Surrogate-model predictions

Nb$_{4}$AlC$_{3}$ (0001) [P6$_{3}$/mmc] deposited on C (111) [Fd$\bar{3}$m]; ML-estimated r2SCAN+rVV10 (remark: this method failed a lab check: work of separation); ideal work of separation (W$_{sep}$) 6.36 J m-2
ZrTe (11$\bar{2}$0) [P$\bar{6}$m2] deposited on TaRu (101) [P4/mmm]; ML-estimated r2SCAN+rVV10; ideal work of separation (W$_{sep}$) 2.41 J m-2
Cmce Ga(001) on P42/mnm SnO2(100); ML-estimated r2SCAN+rVV10 (remark: this method failed a lab check: work of separation); ideal work of separation (W$_{sep}$) 0.95 J m-2
WC (10$\bar{1}$1) [P$\bar{6}$m2] deposited on LaCd (110) [Pm$\bar{3}$m]; ML-estimated r2SCAN+rVV10; ideal work of separation (W$_{sep}$) 2.7 J m-2
Cmcm Ca3VN3(001) on P3121 BeF2(10-11); ML-estimated r2SCAN+rVV10; ideal work of separation (W$_{sep}$) 1.34 J m-2
Ag$_{3}$Sn (001) [Pmmn] deposited on Mo (100) [Im$\bar{3}$m]; ML-estimated r2SCAN+rVV10; ideal work of separation (W$_{sep}$) 3.31 J m-2
Pm-3m CoGa(111) on F-43m InP(111)B; ML-estimated r2SCAN+rVV10 (remark: this method failed a lab check: work of separation); ideal work of separation (W$_{sep}$) 3.11 J m-2
TeO$_{2}$ (110) [P4$_{1}$2$_{1}$2] deposited on TlErS$_{2}$ (0001) [R$\bar{3}$m]; ML-estimated r2SCAN+rVV10; ideal work of separation (W$_{sep}$) 0.44 J m-2